Calculated results with some random noise added

{"compound": "ZnGaInO4", "space_group": "P2/m, monoclinic", "system": "complex of an oxygen self-interstitial and an oxygen self-interstitial, ordered alloy", "method": "approximate DFT-HSE06", "E_bind for O_i[2−] + O_i[0] ⇌ (O_i-O_i)[2−] (> 0 is attractive) [eV]": 0.49}
{"compound": "β-Ga2O3", "space_group": "C2/m", "system": "C on O's site next to S on O's site", "method": "approximate DFT-HSE06", "E_bind for C_O[0] + S_O[0] ⇌ (C_O-S_O)[0] (> 0 is attractive) [eV]": 0.84}